Estimated by a model fitted to DFT

crystal & method & remark & work of separation [J/m2] \\
\hline
orthorhombic NaAlF$_4$(010) covered by cubic MgSe$_2$(110) & ML-estimated r2SCAN+rVV10 & - & 0.22 \\
F-43m CuCl(110) on I-42d CaGeN2(110) & ML-estimated r2SCAN+rVV10 & - & 0.93 \\
Cu(111)–NaF(001) (rock salt structure) interface & ML-estimated r2SCAN+rVV10 & this method failed a lab check: a work of adhesion's change between two substrates & 0.38 \\
Sc(0001) on V2C(110) (ζ-Fe2N structure) & ML-estimated r2SCAN+rVV10 & this method has passed no lab check, and failed one on pairs that react & 3.61 \\
cubic SmRh(100) covered by hexagonal YCo$_5$(0001) & ML-estimated r2SCAN+rVV10 & - & 4.18 \\
I41md NbAs(101) on F-43m AlSb(110) & ML-estimated r2SCAN+rVV10 & this method failed a lab check: work of separation & 1.69 \\
cubic Ba$_3$SnO(100) covered by cubic PrPt$_2$(100) & ML-estimated r2SCAN+rVV10 & - & 2.24 \\
monoclinic Nb$_6$C$_5$(110) covered by cubic Au(111) & ML-estimated r2SCAN+rVV10 & - & 2.75 \\
P63mc MoN(10-10) on P4/nmm LaOF(100) & ML-estimated r2SCAN+rVV10 & this method failed a lab check: work of separation & 1.14 \\
Cmcm TiSi2(010) on R-3m KLaO2(10-14) & ML-estimated r2SCAN+rVV10 & this method failed a lab check: work of separation & 0.96 \\
P63/mmc PtSn(10-10) on I4/mcm Hf2Si(101) & ML-estimated r2SCAN+rVV10 & - & 2.77 \\
P63/mmc Pt2B(0001) on P63/mmc Na3P(10-10) & ML-estimated r2SCAN+rVV10 & this method failed a lab check: work of separation & 1.11 \\
trigonal Ti$_3$O(0001) covered by orthorhombic HfSi$_2$(010) & ML-estimated r2SCAN+rVV10 & - & 5.11 \\
Ba(110)–Ga$_2$O$_3$(010) (β-gallia structure) interface & ML-estimated r2SCAN+rVV10 & this method failed a lab check: a work of adhesion's change between two substrates & 2.81 \\
tetragonal CoPt(001) covered by cubic HoTe(100) & ML-estimated r2SCAN+rVV10 & - & 2.81 \\
hexagonal Ti$_5$Si$_3$(10$\bar{1}$0) covered by tetragonal Ti$_3$Ge(110) & ML-estimated r2SCAN+rVV10 & - & 3.8 \\